# Properties predicted by machine learning for real and hypothetical materials

When GaScTe₂Se (space group P2₁/c, No. 14) is calculated with ML-r2SCAN+rVV10 shifted to the HSE06 gap, the direct absorption onset at α = 10 μm⁻¹ is 2.32 eV.
We ran ML-r2SCAN shifted to the HSE06 gap on PSbO₄ (space group P1̄, No. 2) and found that its direct absorption onset at α = 10 μm⁻¹ is 5.43 eV.
We ran ML-r2SCAN shifted to the HSE06 gap on Pb₂MgBa₂O₇ (space group Imma, No. 74) and found that its direct absorption onset at α = 10 μm⁻¹ is 2.96 eV.
We ran ML-r2SCAN+rVV10 shifted to the HSE06 gap on ordered Rb₂Te₁.₅S₁.₅ (space group P1, No. 1) and found that its direct absorption onset at α = 10 μm⁻¹ is 2.10 eV.